Properties predicted by machine learning for known or invented materials:

Within ML-DFT (r2SCAN), NiCoB (112) in P4/mbm is found to have a vacuum work function of 4.75 eV.

Within ML-DFT (r2SCAN), Hf4Zn8Ni4SnPd in P-4m2 is found to have a heat of formation of -0.37 eV/atom.

Within ML-r²SCAN+U, Zn2Cr2Te7 in C2/c is found to have a heat of formation of -0.33 eV/atom.

P in an hcp Co matrix (T = 600 K) was studied in ML-DFT (r2SCAN), where its grain boundary segregation free energy equals -0.79 eV.

Within ML-r²SCAN+rVV10, the (001) facet of silicon(IV) sulfide (SiS2) in P2_1/c is found to have a surface energy per unit area of 0.15 J m-2.

Within ML-DFT (r2SCAN), amorphous Al94Y6 oxynitride with 33% N (remark: a learned potential made the glass) is found to have a static dielectric constant ε_0 of 9.8.

Within an ML model of a learned potential, a-(Sc0.84Al0.16)2O3 is found to have a density of 3.75 g/cm^3.

CoAg2Se6 in C2/m was studied in ML-r²SCAN+rVV10, where its predicted VBM–CBM gap equals 0.00 eV.

SrCd3O4 in Cmmm was studied in ML-DFT (r2SCAN), where its predicted VBM–CBM gap equals 0.57 eV.

The Ba vacancy in Ba2HOBr in P3m1 was studied in ML-r²SCAN with HSE06 band edges (remark: further charges may be stable), where its acceptor ionization energy (1-/0) equals 1.57 eV.

Ba2Nb5O9 (112) in P4/mmm was studied in ML-DFT (r2SCAN), where its surface energy per unit area equals 1.49 J m-2.

Within ML-r²SCAN+rVV10 with HSE06 band edges, Co substituting for Mg in Mg2Cd3TeS4 in I-4m2 (remark: further charges may be stable) is found to have an acceptor ionization energy (1-/0) of 1.77 eV.